Estimated by a model fitted to DFT

ML-predicted HSE06 run on wurtzite GaN, La_Ga-Lu_Ga complex (remark: shallow levels aren't counted) finished: transition level above valence band (+1/0) = 0.23 eV
estimated HSE06 run on α-Al2O3, Mg replacing an Al atom next to Nb in place of one Al atom (remark: shallow levels aren't counted) finished: thermodynamic +1/0 level above the valence band = 4.2 eV
surrogate HSE06 run on diamond-cubic Ge, substitutional Pd on the Ge site adjacent to the Sb-on-Ge substitution (remark: shallow levels aren't counted) finished: +1/0 charge-state transition energy above the VBM = 0.17 eV
ML-estimated HSE06 run on monoclinic HfO2, Lu on Hf's site next to P on Hf's site (remark: shallow levels aren't counted) finished: location of ε(-2/-4) above the valence band edge = 5.29 eV